Al1 Ge1 K1 O4 (space group Pna21) by ML-r²SCAN -> ion-clamped dielectric constant (r²SCAN) 2.50
Hf1 In1 P1 Se6 (space group P21/m) by ML-HSE06 -> estimated band-gap energy 1.03 eV
Mo2C3 (space group Cmcm), neutral Mo vacancy, Mo-rich by ML-r²SCAN -> energy of formation 3.35 eV
interface between Pd(111) and Ti-ended Ti2GaC(0001) by ML-r2SCAN+rVV10 (remark: this method failed a lab check) -> separation work 5.65 J m⁻²
LaCrSeO6 (space group P-31c), (10-12) surface, from the bulk band edges by ML-r2SCAN+rVV10 -> valence band maximum below the vacuum level 6.23 eV
interface between Os(0001) and NiSi2(111) by ML-r2SCAN+rVV10 (remark: this method failed a lab check) -> separation work 3.90 J m⁻²
Cl3 Hf1 (space group C2/c) by ML-r2SCAN+U+rVV10 -> incompressibility 20.7 GPa
monolayer Bi2Se3 on Au(111) by ML-r2SCAN+rVV10 -> work of separation without relaxation 0.64 J m⁻²
Se0.58Sb0.23Al0.12Ge0.07 glass by ML-r²SCAN (remark: a learned potential made the glass) -> static dielectric constant ε0 18.9
Cd3 Sc2 Se4 Si4 Zn2 (space group Cc) by ML-r²SCAN -> average lattice thermal conductivity κL at 300 K without isotope scattering (Boltzmann transport equation, r2SCAN) 1.54 W m-1 K-1
amorphous Hf79Zr21 oxynitride with 44% N by ML-r2SCAN+rVV10 (remark: a learned potential made the glass) -> modulus of elasticity 162 GPa
Ba6 Cu13 Fe1 In3 Ni3 Sr6 (space group P3m1) by ML-r²SCAN -> estimated band-gap energy 0.00 eV
B2 Ba1 Ge1 O6 (10-14) surface (space group R-3c), from the bulk band edges by ML-HSE06 -> valence band maximum below the vacuum level 7.71 eV
Cd4 Hf1 N4 (space group P-3m1) by ML-r²SCAN -> modulus of rigidity 37.9 GPa
interface between Co(0001) and NaTaO3(010) by ML-r2SCAN+rVV10 (remark: this method failed a lab check) -> separation work 0.72 J m⁻²
film of La4Rh3 on 4H-SiC(0001) by ML-r²SCAN -> specific interface energy γi 1.36 J m⁻²